Estimates, from a fitted model

For each compound: ML-estimated band gap energy [eV]; ML-estimated Debye temperature [K]; ML-estimated formation energy [eV per atom]; ML-estimated thermal conductivity κ [W/(cm K)]
HgBa$_2$Te$_3$ 1.5, 150, -1.38, 0.0056
GaP$_{0.26}$Sb$_{0.74}$ 1.0, 300, -0.28, 0.080
Ca$_3$Si$_3$H$_2$S$_{10}$ 4.0, 330, -1.27, 0.0167
Ba0.3Be0.7MnTeO6 2.1, 430, -1.90, 0.0353
Mn$_{13}$Ge$_6$Sn$_8$As$_{22}$ 0.52, 260, -0.22, 0.0221
I4/mcm NaTe 1.1, 170, -0.80, 0.0095
NiCsBO$_3$ 3.4, 300, -2.06, 0.0307
Fd-3m Yb2CdO4 4.1, 350, -3.02, 0.0443